Rough figures, taken from calculations and perturbed at random.

Approximate HSE06 hybrid DFT | the N_S–Ta_W complex in 2H-tungsten disulfide (P63/mmc) | transition level above valence band (-1/-2) | 0.51 eV
In this work, the transition level above valence band (+2/+1) for the C_O–N_O complex in alpha-alumina at the approximate r2SCAN meta-GGA level is 2.56 eV.
The transition level above valence band (0/-2) for Al on Zr's site next to interstitial H in HfZrO4 (Pc, an ordered alloy), according to approximate r2SCAN meta-GGA, is about 3.57 eV.
For the transition level above valence band (+1/-1) for Al on Zn's site next to a vacancy of Se in zinc-blende ZnSe (F-43m) (remark: the host may rearrange around Al_Zn–v_Se(-1)), the approximate r2SCAN meta-GGA value is about 1.46 eV.
Modelling the B_Si–Ti_Si complex in β-silicon nitride with approximate PBE0, one finds that the transition level above valence band (0/-1) is 1.3 eV.
The entry for the point defect C_O in ordered Hf0.5Zr0.5O2 (Pc, ordered arrangement of the alloy atoms) (remark: the host may rearrange around C_O(+6); C_O(+6) may not be converged; the host may rearrange around C_O(+4)) records the approximate r2SCAN meta-GGA transition level above valence band (+6/+4) as about 1.98 eV.
Note that the approximate r2SCAN meta-GGA transition level above valence band (+1/0) for the P_Si–V_Si complex in silicon (Si) is about 0.00 eV.
Approximate HSE06 hybrid DFT | the Al_Si–H_i complex in zircon-type ZrSiO4 | transition level above valence band (0/-2) | about 5.5 eV
For the N_i–N_i complex in monoclinic hafnium oxide (P21/c), approximate HSE06 hybrid DFT gives the transition level above valence band (+4/+2) as about 0.65 eV.
Approximate HSE06 hybrid DFT | Al on Si's site next to Si on C's site in 4H-SiC (P63mc) (remark: Al_Si–Si_C(+5) may not be converged; Al_Si–Si_C(+4) may not be converged) | transition level above valence band (+5/+4) | 0.00 eV
The approximate r2SCAN meta-GGA prediction for the transition level above valence band (-1/-3) of the Na_Cd–V_Cd complex in cadmium telluride (CdTe) is 1.0 eV.
The approximate r2SCAN meta-GGA functional places the transition level above valence band (0/-1) for Mg on Si's site in beta-Si3N4 (P63/m) at about 0.4 eV.
In this work, the transition level above valence band (+1/0) for the Al_Sn–Nb_Sn complex in rutile tin dioxide at the approximate HSE06 hybrid DFT level is about 0.47 eV.
If approximate PBE0 is used for Zr vacancy in HfZrO4 (Pc, an ordered alloy) (remark: v_Zr can rearrange into a lower defect), the resulting transition level above valence band (-2/-4) is about 2.34 eV.
